Predictions of a model fitted to DFT for possibly hypothetical materials.

* YBi₃Ir₄O₁₄ (space group R3̄m, no. 166): ML-r²SCAN predicted bandgap energy 0.0 eV